Please note that all values here are machine-learned estimates of the indicated method's results, not actual calculations or measurements. Some random noise has been added.

The interfacial work of separation (both surfaces relaxed, impurity retained by the one that binds it more strongly) that surrogate r2SCAN meta-GGA assigns to Cu(111) in contact with NiGe(011) across an interface containing a sheet density of 1.1e15 B atoms per cm² (remark: not checked against measurements) is 2.2 J m-2.
Question: For the Ta(110)/C-terminated Ti<sub>3</sub>AlC(111) stack with 7.8e14 Cl atoms per square centimetre between the layers (remark: this method has passed no lab check, and failed one on pairs that react), what is the work of separation (relaxed separated slabs minus the joined interface, per unit area, with the impurity on its preferred side) in surrogate r2SCAN+rVV10? Answer: 0.86 J m-2.
For a layer of AgMg(110) on a substrate of N-terminated Ta<sub>2</sub>N(11-21) with Al at a coverage of 0.43 ML sandwiched between them (remark: not checked against measurements), the work of separation (relaxed, with the impurity staying on whichever surface gives the lower energy) at the surrogate r2SCAN meta-GGA level of theory is about 1.48 J m-2.
For reference, the surrogate r2SCAN+rVV10 relaxed interfacial work of separation for a film of Ir(001) on TiO2-terminated BaTiO<sub>3</sub>(001) with C at a dose of 9.5e14 cm^-2 at the interface (remark: this method failed a lab check: a work of adhesion's change between two substrates) is 1.83 J m-2.
Checked the surrogate r2SCAN+rVV10 relaxed work of separation for the Zr(0001)/Ti-terminated TiB<sub>2</sub>(0001) stack with P impurities at 1.4e15 cm⁻² between the layers (remark: this method has passed no lab check, and failed one on pairs that react) and got about 4.0 J m-2.
Within the surrogate r2SCAN+rVV10 approximation, the relaxed separation work (lower of the values for leaving the impurity on the film or on the substrate) for a layer of Mo(110) on a substrate of Ti-terminated PbTiO<sub>3</sub>(100) with Cl impurities at 6.1e14 cm⁻² sandwiched between them (remark: this method failed a lab check: a work of adhesion's change between two substrates) takes the value 0.5 J m-2.
The predicted work of adhesion (energy per area to part the interface into relaxed surfaces, leaving the impurity where the energy is lower) for Ti(0001) on Bi<sub>2</sub>O<sub>3</sub>(-101) with a sheet density of 6.6e14 F atoms per cm² trapped beneath the film (remark: this method failed a lab check: a work of adhesion's change between two substrates), using surrogate r2SCAN+rVV10, is 3.33 J m-2.
For a layer of Bi(0001) on a substrate of Pd<sub>2</sub>Si(0001) with 1.44 ML of F sandwiched between them (remark: not checked against measurements), the surrogate r2SCAN meta-GGA relaxed work of separation is 0.4 J m-2.
According to surrogate r2SCAN meta-GGA, the relaxed work of adhesion for an interface holding F impurities at 8.1e14 cm⁻² between In(101) and MgF<sub>2</sub>(110) (remark: not checked against measurements) equals 1.0 J m-2.
Based on surrogate r2SCAN meta-GGA, the relaxed interfacial work of separation for the Sn(100)/HfGeO<sub>4</sub>(001) stack with 8.5 S atoms per square nanometre between the layers (remark: not checked against measurements) is estimated at about 0.0 J m-2.
With surrogate r2SCAN+rVV10, the relaxed work of separation for Au(111) on KCl(001) with 7.7 atoms of O per square nanometre between them (remark: this method failed a lab check: a work of adhesion's change between two substrates) is about 0.27 J m-2.
